Machine-learning estimates, not calculations

## Pm-3m ZrRu(100) on F-43m CdTe(100)
estimated r²SCAN+rVV10 results
remark: this method failed a lab check: work of separation
ideal work of separation (W_sep): 2.6 J/m²

## TaP(001) covered by Cu15Si4(100)
estimated r²SCAN+rVV10 results
ideal work of separation (W_sep): 4.24 J/m²

## GaF3(01-12) covered by K3OI(110)
estimated r²SCAN+rVV10 results
ideal work of separation (W_sep): 0.61 J/m²

## MgAu(110) covered by PrPt2(110)
estimated r²SCAN+rVV10 results
ideal work of separation (W_sep): 2.4 J/m²

## AgGaSe2(101) covered by Co2MnGe(111)
estimated r²SCAN+rVV10 results
remark: this method failed a lab check: work of separation
ideal work of separation (W_sep): 2.05 J/m²

## P6/mmm HfB2(0001) on Pmmn RuB2(110)
estimated r²SCAN+rVV10 results
ideal work of separation (W_sep): 5.89 J/m²

## La2GeI2(0001) covered by Ru7B3(0001)
estimated r²SCAN+rVV10 results
remark: this method failed a lab check: work of separation
ideal work of separation (W_sep): 0.89 J/m²

## δ-NbN(100) covered by fcc Co(100)
estimated r²SCAN+rVV10 results
ideal work of separation (W_sep): 2.62 J/m²

## Cs2GeF6(111) covered by Ti2AlC(0001)
estimated r²SCAN+rVV10 results
remark: this method failed a lab check: work of separation
ideal work of separation (W_sep): 2.75 J/m²

## Sr2SnS4(010) covered by B(11-20)
estimated r²SCAN+rVV10 results
ideal work of separation (W_sep): 1.48 J/m²

## C2/m TaAs2(20-1) on P-3m1 CaMg2As2(10-11)
estimated r²SCAN+rVV10 results
remark: this method failed a lab check: work of separation
ideal work of separation (W_sep): 0.83 J/m²

## P-3m1 PtSe2(0001) on Fm-3m YSb(100)
estimated r²SCAN+rVV10 results
ideal work of separation (W_sep): 0.49 J/m²

## Im-3m Ta(100) on P63/mmc Ti3Al(10-10)
estimated r²SCAN+rVV10 results
ideal work of separation (W_sep): 4.01 J/m²

## CdF2(110) covered by LaRu2(110)
estimated r²SCAN+rVV10 results
remark: this method failed a lab check: work of separation
ideal work of separation (W_sep): 2.5 J/m²

## cubic CdS(111)A covered by PdAs2(111)
estimated r²SCAN+rVV10 results
remark: this method failed a lab check: work of separation
ideal work of separation (W_sep): 1.17 J/m²

## NiSi2(111) covered by Ca(100)
estimated r²SCAN+rVV10 results
ideal work of separation (W_sep): 2.29 J/m²

## Cu(001) on top of LiCl(110) (rock salt type)
estimated r²SCAN+rVV10 results
remark: this method failed a lab check: a work of adhesion's change between two substrates
separation work: 0.56 J/m²

## ScRh3(100) covered by YGe3(010)
estimated r²SCAN+rVV10 results
ideal work of separation (W_sep): 5.46 J/m²

## Zr5Si3(0001) covered by PdTe2(0001)
estimated r²SCAN+rVV10 results
ideal work of separation (W_sep): 2.6 J/m²

## Ti2AlC(0001) covered by NdHg(100)
estimated r²SCAN+rVV10 results
ideal work of separation (W_sep): 3.07 J/m²

## Pnma Ni2Ge(001) on Pm-3m LuMg(110)
estimated r²SCAN+rVV10 results
ideal work of separation (W_sep): 4.06 J/m²

## ZnTe(110) covered by Sb2Te(0001)
estimated r²SCAN+rVV10 results
remark: this method failed a lab check: work of separation
ideal work of separation (W_sep): 0.2 J/m²

## Nb3Te(110) covered by HfW2(100)
estimated r²SCAN+rVV10 results
ideal work of separation (W_sep): 5.85 J/m²

## AgCl(100) covered by PtF4(010)
estimated r²SCAN+rVV10 results
ideal work of separation (W_sep): 0.73 J/m²